Estimates, from a fitted model

# ML-estimated bandgap [eV]; ML-estimated modulus of elasticity [gigapascals]
Ga0.832In0.168As0.55Sb0.45 0.64 85
Ta2MgPb3O9 3.68 154
Ni2VLiO5 2.24 149
Na5GaS4 3.37 35.9
Cr2Mn3Sr3O12 1.36 142
In1.86Ga0.14O3 3.42 176
Ti0.95Eu0.05O2 3.26 217
CuSb0.04Bi0.96P2Se6 1.25 35.1
NiKI3 1.54 19.1
Ir0.5Co0.5O2 0.68 196
K0.96AlCu0.04Se2 2.82 26.6
KH3Si2O6 7.23 54
SrGe0.06Se0.94 3.39 70
Ba0.11Sr0.89TiO3 3.28 255
H8IrC9Br3 2.69 14.1
BaB2Se4 2.85 37.1
CoC2S2N0.5O1.5 2.66 28.5
Al0.91Ga0.09Sb 1.54 75
AgIn6NaGeSe12 1.51 37.3
Cd2B4O5 3.74 87
Ba3Ag2Sn2Se8 1.62 48.1
LaAgTe2 1.18 55
Dy4TiS4O4 0.96 127
SrCuScSe2.95Te0.05 1.66 76
Cs2AgBiBr1.3I4.7 1.99 21.0
BiSbTe2S (R-3m) 0.29 49.7
ReLi2F9 3.77 35.6
Al0.9Ga0.1As (F-43m) 2.23 105
Cd4CsP3 1.17 49.0
VScSr2O6 (Fm-3m) 2.38 220
Sb1.6Bi6.4I2O11 2.41 54
K2Na3As3O10 4.84 53